Rough figures, taken from calculations and perturbed at random

When the La_Hf substitutional defect as a nearest neighbour of a single O vacancy in monoclinic HfO2 is calculated with approximate HSE06, the pair binding energy at total charge -1 is 0.34 eV.